Surrogate-model predictions

* CaF2 in Fm-3m, Y on Ca moving with a neighbouring V_Ca in charge state -1, fluorite-type: ML-predicted r2SCAN activation energy for migration 2.82 eV
* rutile GeO2, Br_O + V_O complex, q = +3: estimated r2SCAN migration barrier 2.51 eV